Surrogate-model predictions for known or invented materials (not simulated directly)

| Compound | Space group | Method | Unscreened plasma energy (minimum over polarisation directions) [eV] |
|---|---|---|---|
| monoclinic Ti3Ta2V2 | C2/m, No. 12 | ML-DFT (r2SCAN) | 2.72 |
| Sc4Pd2CuMg | R-3m | ML-DFT (r2SCAN) | 3.97 |
| BaRh2SnGe | I4mm | ML-DFT (r2SCAN) | 2.77 |
| Ca3Mg10Cu3Ge2Au5 | Cm | ML-DFT (r2SCAN) | 3.01 |
| tetragonal Zn2SbBi | P4/mmm, No. 123 | ML-r2SCAN+rVV10 | 7.73 |
| tetragonal ZrPd5Ge | P4/mmm, No. 123 | ML-DFT (r2SCAN) | 2.65 |
| tetragonal Sr2NiCuCl | I-42m, No. 121 | ML-DFT (r2SCAN) | 1.27 |
| orthorhombic ScNb5Mo6 | Immm, No. 71 | ML-DFT (r2SCAN) | 5.87 |
| monoclinic Y3Pt4In2 | C2/m, No. 12 | ML-DFT (r2SCAN) | 2.93 |
| cubic Ga4Sc3Nb | Im-3m, No. 229 | ML-DFT (r2SCAN) | 3.71 |
| tetragonal Ca8Bi3 | I-42d, No. 122 | ML-r2SCAN+rVV10 | 0.90 |
| tetragonal YTi4Tc4 | I4/m, No. 87 | ML-DFT (r2SCAN) | 3.49 |